Crystal, Functional, Remark, Effective work function [eV]
"a-Al₂O₃–Ir₃Mg interface, interfacial oxygen 4.5 nm⁻²", ML-r2SCAN meta-GGA, a learned potential made the glass; this method failed a lab check, 4.66
a-Al₂O₃–largely disordered Sr₃Ir interface, ML-r2SCAN meta-GGA, a learned potential made the glass; this method failed a lab check, 3.15
a-Al₂O₃–crystalline Mo₃Pd interface, ML-r2SCAN meta-GGA, a learned potential made the glass; this method failed a lab check, 4.36
"a-Al₂O₃–crystalline YZrN₂ interface, interfacial oxygen 7 nm⁻²", ML-r2SCAN meta-GGA, a learned potential made the glass; this method failed a lab check, 4.34
a-Al₂O₃–crystalline Rh₃Sr interface, ML-r2SCAN meta-GGA, a learned potential made the glass; this method failed a lab check, 3.80
a-HfO₂–Hf₃Ga interface, ML-r2SCAN meta-GGA, a learned potential made the glass; this method failed a lab check, 3.51
Pb3Tc on amorphous ZrO2 with 2 O/nm² between them, ML-r2SCAN meta-GGA, a learned potential made the glass; this method failed a lab check, 4.35
InMn on amorphous SiO2, ML-r2SCAN meta-GGA, a learned potential made the glass; this method failed a lab check, 4.19
a-HfO₂–Pd₃Ti interface, ML-r2SCAN meta-GGA, a learned potential made the glass; this method failed a lab check, 4.25
La on amorphous ZrO2, ML-r2SCAN meta-GGA, a learned potential made the glass; this method failed a lab check, 3.60
a-Al₂O₃–Mn₃Rh interface, ML-r2SCAN meta-GGA, a learned potential made the glass; this method failed a lab check, 4.47
a-SiO₂–Mo₃Ga interface, ML-r2SCAN meta-GGA, a learned potential made the glass; this method failed a lab check, 4.19
Mn3Pt on amorphous Al2O3, ML-r2SCAN meta-GGA, a learned potential made the glass; this method failed a lab check, 4.56
a-ZrO₂–crystalline Ti₃HfN₄ interface, ML-r2SCAN meta-GGA, a learned potential made the glass; this method failed a lab check, 3.60
crystalline Ti3YN4 on amorphous HfO2 with 2 O/nm² between them, ML-r2SCAN meta-GGA, a learned potential made the glass; this method failed a lab check, 4.05
crystalline Mo3YN4 on amorphous HfO2 with 7 O/nm² between them, ML-r2SCAN meta-GGA, a learned potential made the glass; this method failed a lab check, 4.69
Ir3Cd on amorphous HfO2 with 4.5 O/nm² between them, ML-r2SCAN meta-GGA, a learned potential made the glass; this method failed a lab check, 5.22
BiCa on amorphous HfO2 with 7 O/nm² between them, ML-r2SCAN meta-GGA, a learned potential made the glass; this method failed a lab check, 4.13
a-Al₂O₃–Ru₃Ga interface, ML-r2SCAN meta-GGA, a learned potential made the glass; this method failed a lab check, 4.42
a-Al₂O₃–Pt₃Ca interface, ML-r2SCAN meta-GGA, a learned potential made the glass; this method failed a lab check, 3.94
crystalline Mo3NbC4 on amorphous HfSiO4, ML-r2SCAN meta-GGA, a learned potential made the glass; this method failed a lab check, 4.56
a-ZrO₂–crystalline Pt₃W interface, ML-r2SCAN meta-GGA, a learned potential made the glass; this method failed a lab check, 4.71
a-ZrO₂–crystalline Hf₃TaN₄ interface, ML-r2SCAN meta-GGA, a learned potential made the glass; this method failed a lab check, 4.08
PdMo on amorphous ZrO2 with 4.5 O/nm² between them, ML-r2SCAN meta-GGA, a learned potential made the glass; this method failed a lab check, 4.74
crystalline Al3Ta on amorphous HfO2, ML-r2SCAN meta-GGA, a learned potential made the glass; this method failed a lab check, 3.63
"a-Al₂O₃–crystalline IrNb interface, interfacial oxygen 2 nm⁻²", ML-r2SCAN meta-GGA, a learned potential made the glass; this method failed a lab check, 4.50
a-ZrO₂–Re₃Ti interface, ML-r2SCAN meta-GGA, a learned potential made the glass; this method failed a lab check, 4.01
a-HfO₂–crystalline VWN₂ interface, ML-r2SCAN meta-GGA, a learned potential made the glass; this method failed a lab check, 3.91
a-Al₂O₃–crystalline HfAlN₂ interface, ML-r2SCAN meta-GGA, a learned potential made the glass; this method failed a lab check, 3.44
"a-Al₂O₃–crystalline OsCu interface, interfacial oxygen 2 nm⁻²", ML-r2SCAN meta-GGA, a learned potential made the glass; this method failed a lab check, 5.07
a-ZrO₂–PtV interface, ML-r2SCAN meta-GGA, a learned potential made the glass; this method failed a lab check, 4.30
a-HfSiO₄–Ru₃Ti interface, ML-r2SCAN meta-GGA, a learned potential made the glass; this method failed a lab check, 4.40